Properties predicted by machine learning for known or invented materials (not simulated directly).

When the single-layer ZrS₃/Pd(111) interface is calculated with ML-r²SCAN+rVV10 with HSE06 band edges (remark: this method failed a lab check), the electron barrier is 0.4 eV. We ran ML-r²SCAN+rVV10 with HSE06 band edges on monolayer InSe on Ru(0001) (remark: this method failed a lab check) and found that its electron barrier is 0.5 eV. When monolayer α-In2Se3 (tetrahedral In down) on Ru(10-11) is calculated with ML-r²SCAN+rVV10 with HSE06 band edges (remark: this method failed a lab check), the electron barrier is 0.3 eV. We ran ML-r²SCAN+rVV10 with HSE06 band edges on the single-layer PtS₂/Nb(110) interface (remark: this method failed a lab check) and found that its electron barrier is 1.9 eV.